Predictions of a model fitted to DFT (not simulated directly):

formula & space group & functional & phonon-limited resistivity at 300 K [μΩ cm] \\
\hline
Ho12Re4Ni3Pt3Rh9 & Pmmm & ML-GGA-PBEsol & 34 \\
AlFe$_{2}$Zn & Fm$\bar{3}$m & ML-r²SCAN & 25 \\
ScCo$_{7}$Sn$_{6}$ & I4/m & ML-GGA-PBEsol & 45 \\
Y$_{4}$Ni$_{3}$Ge$_{8}$Ir$_{2}$Pd$_{3}$ & P4mm & ML-GGA-PBEsol & 34 \\
BaPdSc$_{3}$ & I4mm & ML-r²SCAN & 109 \\
Ti$_{2}$CNb & R$\bar{3}$m & ML-r²SCAN & 42 \\
Gd$_{3}$Co$_{3}$Ga & Cmcm & ML-PBEsol + spin-orbit coupling & 96 \\
MgVP & Pnma & ML-r²SCAN & 68 \\
TbMnC$_{2}$ & I4$_{1}$/amd & ML-r²SCAN & 77 \\
TaFeMo$_{3}$C$_{2}$ & R3 & ML-r²SCAN & 88 \\
LiGe$_{2}$ & Pnnm & ML-r²SCAN & 17 \\
LuRu$_{3}$B$_{2}$ & P6/mmm & ML-r²SCAN & 36 \\
Y2MnCrB4 & Pmmn & ML-r²SCAN & 74 \\
YMgAlFe & Pm$\bar{3}$m & ML-r²SCAN & 40 \\
KNaHgSn & P21/m & ML-PBEsol + spin-orbit coupling & 92 \\
CaAg$_{3}$ & Pmmn & ML-r²SCAN & 7 \\
Mg2BaGa3 & P63/mmc & ML-r²SCAN & 38 \\
Si$_{2}$PdH$_{2}$ & I4/mmm & ML-r²SCAN & 21 \\
Mg5Zn6 & P3m1 & ML-PBEsol + spin-orbit coupling & 13 \\
Mg$_{3}$Sc$_{5}$AlIn$_{6}$ & P2/c & ML-r²SCAN & 36 \\
ordered Ga$_{0.5}$Al$_{1.5}$Ni & P6/mmm & ML-r²SCAN & 11 \\
Al₉CaCu₃SrY₃ & Cmmm & ML-r²SCAN & 31 \\
CaY$_{2}$Er$_{2}$Sc$_{4}$Pd$_{6}$ & R$\bar{3}$ & ML-r²SCAN & 97 \\
Sr$_{2}$Zr$_{3}$Ga$_{2}$Sn$_{16}$ & Fddd & ML-GGA-PBEsol & 51 \\